Within ML-r²SCAN, amorphous Zr–Si–Te–Se (22 at.% Zr, 10 at.% Si, 6 at.% Te and 62 at.% Se) (remark: a learned potential made the glass) is found to have a low-frequency dielectric constant of 13.4.

Within ML-r²SCAN, the (10-14) surface of Zr2FeMn3 in R-3m is found to have a surface energy of 2.11 J m-2.

Within ML-r²SCAN+rVV10, the BaHBr homobilayer (remark: this method failed a lab check) is found to have a work of separation W_sep of 0.323 J m-2.

Within ML-r²SCAN+rVV10, amorphous Si-B-O-N (cation ratio Si:B = 96:4, N/(N+O) = 0.68) (remark: a learned potential made the glass) is found to have a density (d) of 2.85 g/cm^3.

Within ML-r²SCAN with hybrid band edges, 4H-SiC with an amorphous Sr0.9Pr0.1O1.05 overlayer (remark: a learned potential made the glass; this method failed a lab check; 4f levels left out) is found to have a conduction-edge offset (barrier for electrons) of -0.74 eV.

Within ML-r²SCAN, FeInN2 in I-42d, #122 is found to have a static relative permittivity of 16.6.

SrRhAl3 in I4mm was studied in ML-GGA-PBEsol, where its bulk resistivity at room temperature equals 20.5 μΩ-cm.

The (100) surface of La2Ge3InGa4 in P-4m2 was studied in ML-r²SCAN, where its work function equals 3.86 eV.

Gd2Co2O3Se2 in I4/mmm was studied in ML-r²SCAN, where its predicted electronic band gap equals 0.64 eV.

V(110) on SiO2(101) (α-cristobalite structure) was studied in ML-r²SCAN+rVV10 with HSE06 band edges, where its electron Schottky barrier equals 3.17 eV.

Within ML-r²SCAN, the (Sb_Ti + Ti_Sb) defect complex in GaO12SbTi4 in Fdd2, #43 (charge: 0) is found to have a ΔE for site exchange of a nearby atom pair of 0.05 eV.

Co4GeMn3 in Fmmm, #69 was studied in ML-GGA-PBEsol, where its E_f equals -0.06 eV per atom.

Within ML-r²SCAN, Ba2N3V in Cmcm, #63 is found to have an α_V/3 at 300 K of 10.5 ppm/K.

BiCsS4Si in P212121, #19 (temperature: 300) was studied in ML-r²SCAN+rVV10, where its mean κ_lat at 300 K with no phonon–isotope scattering (r2SCAN phonon BTE) equals 0.57 W/m-K.

amorphous Zr54Ti46 oxide was studied in ML-r²SCAN (remark: a learned potential made the glass), where its low-frequency dielectric constant equals 26.4.

B32Eu7Yb in Cm, #8 was studied in ML-r²SCAN (remark: without LO-TO splitting), where its highest Γ-point phonon frequency equals 1289 1/cm.

Ga14GeSe22 in P1 was studied in ML-r²SCAN+rVV10, where its mean κ_lat at 300 K with no phonon–isotope scattering (r2SCAN phonon BTE) equals 2.11 W/m-K.

Within ML-r²SCAN, Cs5PrTe2Se3S2O in P1 is found to have a r2SCAN high-frequency relative permittivity of 4.41.

Within ML-r²SCAN+U and HSE06, Ti11FeSi2O27 in R3m is found to have a static relative permittivity of 27.9.

Within ML-r²SCAN, Cu3NPSc3Te3 in I-4, #82 is found to have an effective mass of electrons of 1.07 m0.

Ca3SnI8 in R-3m was studied in ML-r²SCAN+rVV10, where its E_f equals -1.51 eV per atom.

monolayer SnSe on Pd(100) was studied in ML-r²SCAN+rVV10, where its unrelaxed W_sep equals 2.52 J m-2.

the Sb (0001)/PbF2 (110) (fluorite structure) interface was studied in ML-r²SCAN+rVV10 with HSE06 band edges, where its electron Schottky barrier equals 2.80 eV.

Within ML-r²SCAN+rVV10, Cd6Sb3O in Cmc21 is found to have an elastic shear modulus of 13.0 GPa.